Machine-learning estimates, not calculations

Calculations on Pm-3m ScRh3(110) on C2/c Cu6Sn5(001) with ML-predicted r2SCAN+rVV10 yield a work per unit area to separate the interface into two free surfaces of 3.4 J/m^2. With ML-predicted r2SCAN+rVV10, we obtain for Pm-3m MgAg(100) on Fm-3m Pt(100) a work per unit area to separate the interface into two free surfaces of 4 J/m^2. With ML-predicted r2SCAN+rVV10, we obtain for a film of hexagonal samarium(0001) on hexagonal close-packed osmium(0001) a work per unit area to separate the interface into two free surfaces of 3.9 J/m^2. Calculations on a film of tetragonal VNi₃(112) on trigonal germanium dioxide (10-10) with ML-predicted r2SCAN+rVV10 (remark: this method failed a lab check: work of separation) yield a work per unit area to separate the interface into two free surfaces of 3.3 J/m^2. With ML-predicted r2SCAN+rVV10, we obtain for a film of P-Ti₃AlC(100) on hexagonal terbium(0001) a work per unit area to separate the interface into two free surfaces of 2.8 J/m^2. Calculations on a film of cubic scandium trialuminide (100) on body-centered cubic sodium(100) with ML-predicted r2SCAN+rVV10 yield a work per unit area to separate the interface into two free surfaces of 1 J/m^2. With ML-predicted r2SCAN+rVV10, we obtain for a film of tetragonal TaRu(111) on orthorhombic ZrGeTe₄(010) (remark: this method failed a lab check: work of separation) a work per unit area to separate the interface into two free surfaces of 1.9 J/m^2. Calculations on a film of tetragonal platinum(II) sulfide (110) on wurtzite-stannite Cu₂CdSiS₄(110) with ML-predicted r2SCAN+rVV10 yield a work per unit area to separate the interface into two free surfaces of 0.9 J/m^2. With ML-predicted r2SCAN+rVV10, we obtain for a film of hexagonal cadmium selenide (0001)B on cubic germanium telluride (111) a work per unit area to separate the interface into two free surfaces of 0.9 J/m^2. With ML-predicted r2SCAN+rVV10, we obtain for lead(111)/strontium fluoride (111) (remark: this method failed a lab check: a work of adhesion's change between two substrates) a reversible work per unit area to separate the interface into two free surfaces of 0.2 J/m^2. With ML-predicted r2SCAN+rVV10, we obtain for a film of cubic zinc telluride (110) on rhombohedral GST124(0001) a work per unit area to separate the interface into two free surfaces of 0.2 J/m^2. With ML-predicted r2SCAN+rVV10, we obtain for a film of tetragonal dihafnium silicide (101) on tetragonal BaNb₄O₆(100) a work per unit area to separate the interface into two free surfaces of 3 J/m^2. Calculations on a film of cubic tantalum carbide (100) on hexagonal vanadium phosphide (10-10) with ML-predicted r2SCAN+rVV10 yield a work per unit area to separate the interface into two free surfaces of 1.2 J/m^2. Calculations on Im-3m Ta(111) on P-31m Ta2N(0001) with ML-predicted r2SCAN+rVV10 yield a work per unit area to separate the interface into two free surfaces of 4.8 J/m^2. Calculations on a film of hexagonal Pt₂Si₃(0001) on cubic Laves phase NdMg₂(111) with ML-predicted r2SCAN+rVV10 yield a work per unit area to separate the interface into two free surfaces of 3 J/m^2. Calculations on a film of hexagonal hafnium diboride (10-11) on tetragonal InGaSb₂(112) [zincblende (110)] with ML-predicted r2SCAN+rVV10 (remark: this method failed a lab check: work of separation) yield a work per unit area to separate the interface into two free surfaces of 1.6 J/m^2. With ML-predicted r2SCAN+rVV10, we obtain for Fd-3m NdPt2(110) on R32 Ni3S2(10-11) a work per unit area to separate the interface into two free surfaces of 2.1 J/m^2. With ML-predicted r2SCAN+rVV10, we obtain for a film of hexagonal LaGa₂(0001) on cubic iridium(111) a work per unit area to separate the interface into two free surfaces of 4 J/m^2. Calculations on a film of trigonal discandium carbide (0001) on silica(100) [P4₁2₁2] with ML-predicted r2SCAN+rVV10 (remark: this method failed a lab check: work of separation) yield a work per unit area to separate the interface into two free surfaces of 3.3 J/m^2. With ML-predicted r2SCAN+rVV10, we obtain for P63/mmc Sr(0001) on F-43m InP(111)B (remark: this method failed a lab check: work of separation) a work per unit area to separate the interface into two free surfaces of 2.2 J/m^2. With ML-predicted r2SCAN+rVV10, we obtain for Cmcm ScSi(010) on P63/mmc Tc(10-10) a work per unit area to separate the interface into two free surfaces of 3.4 J/m^2. With ML-predicted r2SCAN+rVV10, we obtain for a film of hexagonal vanadium diboride (10-12) on cubic iridium(110) a work per unit area to separate the interface into two free surfaces of 5.3 J/m^2. Calculations on a film of cubic ScPt(111) on orthorhombic BaCu₂S₂(101) with ML-predicted r2SCAN+rVV10 (remark: this method failed a lab check: work of separation) yield a work per unit area to separate the interface into two free surfaces of 1.7 J/m^2. With ML-predicted r2SCAN+rVV10, we obtain for I-42m V3S(100) on Im-3m Ta(100) a work per unit area to separate the interface into two free surfaces of 4.7 J/m^2.